# Predictions of a model fitted to DFT

amorphous As34Ge22Te44 | ML-r2SCAN+rVV10 (remark: a learned potential made the glass) | formation energy per atom 0.08 eV per atom
Al0.375Ga0.625As0.25Sb0.75–In0.5625Al0.4375As0.5Sb0.5 heterointerface, (001) orientation, at the in-plane lattice constant of Al0.0625Ga0.9375As | ML-HSE06+SOC (remark: this method failed a lab check) | hole barrier from Al0.375Ga0.625As0.25Sb0.75 into In0.5625Al0.4375As0.5Sb0.5 0.15 eV
La (Im-3m), dilute Zn solute | ML-r²SCAN | enthalpy of dissolution of the solute from its elemental form -0.14 eV
tetragonal MoZrSnSe6 (P42nm) | ML-r2SCAN+U and HSE06 | low-frequency dielectric constant 21.9